Machine-learning estimates, not calculations

| Crystal | Functional | Remark | Work of separation [J/m²] |
|---|---|---|---|
| Pd4S(110)/BaNiO3(10-10) interface | estimated r²SCAN+rVV10 | this method failed a lab check: work of separation | 1.3 |
| Ru4Si3(001)/RbAlF4(100) interface | estimated r²SCAN+rVV10 | this method failed a lab check: work of separation | 0.6 |
| Rh(111) deposited on C54-type TiSi2(010) | estimated r²SCAN+rVV10 | this method has passed no lab check, and failed one on pairs that react | 4.7 |
| ZrB2(10-11)/ZnAs(010) interface | estimated r²SCAN+rVV10 | this method failed a lab check: work of separation | 1.9 |
| Ag2BaSnS4(001)/CdTe(110) interface | estimated r²SCAN+rVV10 | - | 0.3 |
| RuB2(100)/RbYS2(10-14) interface | estimated r²SCAN+rVV10 | this method failed a lab check: work of separation | 1.3 |
| Pd(111)/InSe(0001) [P6_3/mmc] interface | estimated r²SCAN+rVV10 | this method failed a lab check: work of separation | 1 |
| Pm(0001)/TaNi2(110) interface | estimated r²SCAN+rVV10 | - | 3.4 |
| RuAl(100)/Gd2BiO2(001) interface | estimated r²SCAN+rVV10 | - | 3.5 |
| PtTe(0001)/CrI3(0001) interface | estimated r²SCAN+rVV10 | this method failed a lab check: work of separation | 0.4 |
| Im-3m Cr(100) on Fm-3m HfB12(110) | estimated r²SCAN+rVV10 | - | 5.6 |
| Pm-3m MgAg(111) on P-3m1 MgBr2(0001) | estimated r²SCAN+rVV10 | this method failed a lab check: work of separation | 0.2 |
| Cs2O(0001)/hexagonal GaN(0001)B interface | estimated r²SCAN+rVV10 | - | 0.8 |
| Ni3Sn4(100)/Zr2Ni(101) interface | estimated r²SCAN+rVV10 | - | 3.8 |
| Pm-3m FeRh(110) on P2/c Lu2WO6(101) | estimated r²SCAN+rVV10 | this method failed a lab check: work of separation | 1.7 |
| tetragonal YSi2(001)/Ta(100) interface | estimated r²SCAN+rVV10 | - | 4.4 |
| TiW(111) [bcc (111)]/Ti5Si3(0001) interface | estimated r²SCAN+rVV10 | - | 5.1 |
| NiAl(110)/LiTl(100) interface | estimated r²SCAN+rVV10 | - | 1.6 |
| Pt2Ge3(100)/Nb3B4(001) interface | estimated r²SCAN+rVV10 | - | 4.3 |
| P6222 CrSi2(10-10) on I4/mmm Ba3In2O6(001) | estimated r²SCAN+rVV10 | - | 2.1 |
| Nb5Si3(110)/Al(100) interface | estimated r²SCAN+rVV10 | - | 3.6 |
| PaAs2(001)/Li(110) interface | estimated r²SCAN+rVV10 | - | 1.6 |
| CaTe(100)/ThS2(100) interface | estimated r²SCAN+rVV10 | - | 0.4 |
| Rh(001) deposited on Li2SiO3(100) | estimated r²SCAN+rVV10 | this method failed a lab check: a work of adhesion's change between two substrates | 0.8 |